Q: What does ML-r2SCAN give for cubic MgCaAuSn in F-43m, cubic?
A: The ρλ is 13.5 ×10⁻¹⁶ Ω m².

Task: estimate the ML-r2SCAN result for orthorhombic CaPd<sub>5</sub>B<sub>2</sub> in Immm, orthorhombic.
Answer: ρλ 17.9 ×10⁻¹⁶ Ω m²

Task: estimate the ML-r2SCAN result for cubic MgNi<sub>4</sub>As in F-43m, cubic.
Answer: ρλ 13.5 ×10⁻¹⁶ Ω m²

Task: estimate the ML-r2SCAN result for Y3CuAg2 in P-3m1.
Answer: ρλ 14.0 ×10⁻¹⁶ Ω m²

Task: estimate the ML-r2SCAN result for Ti3Co2In in P4/mmm.
Answer: ρλ 20.8 ×10⁻¹⁶ Ω m²

Q: What does ML-r2SCAN give for tetragonal Ca<sub>7</sub>Zn<sub>3</sub>Cu<sub>9</sub>Ir<sub>3</sub>Ru<sub>2</sub> in I4mm, tetragonal?
A: The ρλ is 28.7 ×10⁻¹⁶ Ω m².

Q: What does ML-r2SCAN give for tetragonal Zr<sub>5</sub>Fe<sub>10</sub>Si<sub>4</sub>Sn<sub>6</sub> in I4/mmm, tetragonal?
A: The ρλ is 31.1 ×10⁻¹⁶ Ω m².

Task: estimate the ML-r2SCAN result for hexagonal K<sub>4</sub>C<sub>2</sub>BiS in P-6m2, hexagonal.
Answer: ρλ 55.6 ×10⁻¹⁶ Ω m²